Surrogate-model predictions

| Formula | Symmetry | Case | Functional | Result |
|---|---|---|---|---|
| wurtzite AlN | - | interstitially diffusing Ta carrying total charge 0 | ML-r2SCAN | migration barrier 1.87 eV |
| 3C-SiC | - | As(i)(-1) | ML-estimated r2SCAN | migration enthalpy 1.81 eV |
| GeO2 | - | interstitial Pd atoms in the +3 charge state, α-quartz | ML-predicted r2SCAN | rate-limiting migration barrier 0.65 eV |
| GaAs | F-43m | Ni_Ga with a neighbouring V_Ga carrying total charge 0, zinc-blende | ML-r2SCAN | hopping barrier for long-range diffusion 2.36 eV |